ML estimates for possibly hypothetical materials (not simulated directly).

Calculations on an interstitial H atom in Bi3SbO7 [P-1] (in the growth that favours it most) with ML-r2SCAN with HSE06 band edges (remark: further charges may be stable) yield a formation energy with the Fermi level at midgap of 0.34 eV.

Calculations on the (120) surface of AlZn2GaSn2 [I4/m] with an ML model of the study of adsorption in HSE06 (starting from r2SCAN+rVV10's structures) yield a CO adsorption energy (HSE06) of -0.25 eV.